Machine-learning estimates, not calculations

A vacancy on the hafnium sublattice complexed with arsenic on the oxygen site in o-hafnium(IV) oxide (space group Pca21) was studied in ML-predicted HSE06, where its E_b ((As_O-V_Hf)[1-] from As_O[3+] + V_Hf[4-], positive = bound) equals 5.04 eV. Fe on Al's site next to Sn on Al's site in wurtzite AlN (space group P63mc) was studied in surrogate HSE06, where its E_b ((Fe_Al-Sn_Al)[0] from Fe_Al[1-] + Sn_Al[1+], positive = bound) equals 0.65 eV. Within ML-HSE06, sulfur on the oxygen site complexed with calcium on the silicon site in α-quartz silicon(IV) oxide is found to have an E_b (neutral pair from neutral constituents, positive = bound) of 3.74 eV. Within surrogate HSE06, tin on the aluminum site complexed with boron on the aluminum site in α-aluminum(III) oxide is found to have an E_b ((B_Al-Sn_Al)[1-] from B_Al[0] + Sn_Al[1-], positive = bound) of 1 eV. Cu on Ga's site next to a vacancy of Ga in beta-Ga2O3 (space group C2/m) was studied in ML-estimated HSE06, where its E_b ((Cu_Ga-V_Ga)[3-] from Cu_Ga[1-] + V_Ga[2-], positive = bound) equals 0.14 eV.